Surrogate-model predictions

According to estimated DFT (r2SCAN), migration of the Ta_Ag–V_Ag pair in fcc Ag has a migration barrier of 0.64 eV.
At the ML-DFT (r2SCAN) level, migration of the Sb_Sn–V_Sn pair in rutile SnO2 (triply negative) shows a migration barrier of 2.98 eV.
At the estimated DFT (r2SCAN) level, migration of the La_Ga–V_Ga pair in β-Ga2O3 (triply negative) shows a migration barrier of 2.49 eV.
At the ML-estimated DFT (r2SCAN) level, migration of the carbon interstitial in β-Si3N4 (doubly negative) shows a migration barrier of 1.17 eV.